Properties predicted by machine learning for known or invented materials (not calculations)

- Cs2I2 in P63/mmc: ML-r2SCAN+rVV10 and r2SCAN hole Fröhlich coupling constant 6.8
- tetragonal KSr4Sb3O in P4mm, No. 99: ML-r2SCAN+rVV10 and r2SCAN hole Fröhlich coupling constant 1.74
- Sr7PtPb7O23 in Pnma: ML-r²SCAN hole Fröhlich coupling constant 2.67
- YAg3Sc2Te6 in C2/m: ML-r2SCAN+rVV10 and r2SCAN hole Fröhlich coupling constant 0.59
- monoclinic Y2Th4SnSe12 in C2/m, No. 12: ML-r²SCAN hole Fröhlich coupling constant 2.10
- monoclinic GeSnO3 in P21/m, No. 11: ML-r2SCAN+rVV10 and r2SCAN hole Fröhlich coupling constant 3.2
- tetragonal Ra6GeTe4Se10 in I4/mmm, No. 139: ML-r2SCAN+rVV10 and r2SCAN hole Fröhlich coupling constant 2.07
- tetragonal CrInAg2BS5 in I-4, No. 82: ML-r²SCAN hole Fröhlich coupling constant 1.32
- KRb3Pu2Cl12 in P-1: ML-r2SCAN+rVV10 and r2SCAN hole Fröhlich coupling constant 11.5
- monoclinic InAl2N3 in Cc, No. 9: ML-r²SCAN hole Fröhlich coupling constant 1.60
- tetragonal ordered Cd0.5Zn0.5S in I-42d, No. 122: ML-r2SCAN+rVV10 and r2SCAN hole Fröhlich coupling constant 1.15
- monoclinic CaGe2O5 in C2/c, No. 15: ML-r²SCAN hole Fröhlich coupling constant 5.0
- rhombohedral RbHoS2 in R-3m, No. 166: ML-r2SCAN+rVV10 and r2SCAN hole Fröhlich coupling constant 2.31
- monoclinic Tl3AlS3 in P21/m, No. 11: ML-r²SCAN hole Fröhlich coupling constant 2.33
- monoclinic Nd3Sc13O24 in C2, No. 5: ML-r²SCAN hole Fröhlich coupling constant 5.3
- tetragonal Mn30CdCaO32 in P4/mmm, No. 123: ML-r²SCAN hole Fröhlich coupling constant 3.3